Estimates for ideal, clean interfaces

Task: estimate the surrogate r2SCAN+rVV10 result for hcp Tl(10-11) on an orthorhombic HfGeTe₄(010) substrate (remark: this method failed a lab check: work of separation).
Answer: work per unit area to separate the interface into two free surfaces 0.54 J m-2

Task: estimate the surrogate r2SCAN+rVV10 result for CoAl(110) on YTaO4(−111) (M′-fergusonite structure) (remark: this method failed a lab check: a work of adhesion's change between two substrates).
Answer: reversible work per unit area to separate the interface into two free surfaces 0.85 J m-2

Task: estimate the surrogate r2SCAN+rVV10 result for cubic CoSi(111) on a rhombohedral RbNdO₂(0001) substrate (remark: this method failed a lab check: work of separation).
Answer: work per unit area to separate the interface into two free surfaces 0.69 J m-2

Q: What does surrogate r2SCAN+rVV10 give for orthorhombic ThS₂(001) on a trigonal CaCd₂P₂(0001) substrate?
A: The work per unit area to separate the interface into two free surfaces is 1.11 J m-2.

Q: What does surrogate r2SCAN+rVV10 give for cubic TbHg(110) on a CrB-type NiB(010) substrate?
A: The work per unit area to separate the interface into two free surfaces is 2.82 J m-2.

Q: What does surrogate r2SCAN+rVV10 give for bcc W(110) on a cubic SrS(100) substrate (remark: this method failed a lab check: work of separation)?
A: The work per unit area to separate the interface into two free surfaces is 1.14 J m-2.

Task: estimate the surrogate r2SCAN+rVV10 result for rhombohedral Y₂C(10-14) on an orthorhombic Pt₂Ge₃(100) substrate.
Answer: work per unit area to separate the interface into two free surfaces 2.74 J m-2

Q: What does surrogate r2SCAN+rVV10 give for Na(110) on BaO-ended BaZrO3(001) (cubic perovskite structure) (remark: this method failed a lab check: a work of adhesion's change between two substrates)?
A: The reversible work per unit area to separate the interface into two free surfaces is 0.42 J m-2.

Task: estimate the surrogate r2SCAN+rVV10 result for I-42d AgGaTe2(110) on R-3m RbHoS2(10-14).
Answer: work per unit area to separate the interface into two free surfaces 0.43 J m-2

Task: estimate the surrogate r2SCAN+rVV10 result for orthorhombic Pt₂Ge₃(100) on a tetragonal AcOBr(001) substrate (remark: this method failed a lab check: work of separation).
Answer: work per unit area to separate the interface into two free surfaces 0.34 J m-2

Task: estimate the surrogate r2SCAN+rVV10 result for cubic ZrB₁₂(111) on a cubic Na₂S(111) substrate (remark: this method failed a lab check: work of separation).
Answer: work per unit area to separate the interface into two free surfaces 0.69 J m-2

Q: What does surrogate r2SCAN+rVV10 give for cubic Ir(100) on a tetragonal CdZnTe₂(001) [zincblende (100)] substrate (remark: this method failed a lab check: work of separation)?
A: The work per unit area to separate the interface into two free surfaces is 2.43 J m-2.

Task: estimate the surrogate r2SCAN+rVV10 result for R-3m HgIn(01-12) on I4/mcm Mo5Ge3(110).
Answer: work per unit area to separate the interface into two free surfaces 2.2 J m-2

Q: What does surrogate r2SCAN+rVV10 give for Fm-3m Ir(111) on P6/mmm YB2(10-11)?
A: The work per unit area to separate the interface into two free surfaces is 4.31 J m-2.

Q: What does surrogate r2SCAN+rVV10 give for palmierite-type Ba₃V₂O₈(0001) on an α-BiNbO₄(010) substrate?
A: The work per unit area to separate the interface into two free surfaces is 0.76 J m-2.

Task: estimate the surrogate r2SCAN+rVV10 result for tetragonal Nb₃B₂(110) on a hexagonal Sm(0001) substrate.
Answer: work per unit area to separate the interface into two free surfaces 3.56 J m-2